AgMn2AlTe4 (space group I-42m); ML-r2SCAN+rVV10 and PBEsol+U; refractive index 2.82
Fe2BaF6 (space group P-3m1); ML-HSE06; refractive index 1.530
La₂SF₄ (space group No. 166); ML-HSE06; refractive index 1.92
ZnFe₂Te₂S₂ (space group No. 5); ML-HSE06; refractive index 2.97
VPO₄ (space group No. 42); ML-r2SCAN+U+rVV10 and PBEsol+U; refractive index 1.98
AlNbO₄ (space group No. 15); ML-r2SCAN; refractive index 2.05
GeO (space group P63mc); ML-HSEsol, of the electrons alone, at long wavelengths; refractive index 2.19
NaSrAsO₄ (space group No. 173); ML-r2SCAN, of the electrons alone, at long wavelengths; refractive index 1.654
In₃CrO₆ (space group No. 7); ML-r2SCAN+U and HSE06; refractive index 2.09
Sc4Al4AuN9 (space group P-1); ML-r2SCANh, of the electrons alone, at long wavelengths; refractive index 2.53
Tl2ZrF6 (space group P-3m1); ML-r2SCAN; refractive index 1.71
Li2SrPbO4 (space group I-42m); ML-r2SCAN, of the electrons alone, at long wavelengths; refractive index 2.00
CdI₂ (space group No. 186); ML-HSE06; refractive index 2.16
YScS₃ (space group No. 11); ML-HSE06; refractive index 2.45
HNiAsO₄ (space group No. 62); ML-HSE06; refractive index 1.80
RaMgH₄ (space group No. 63); ML-HSE06; refractive index 2.02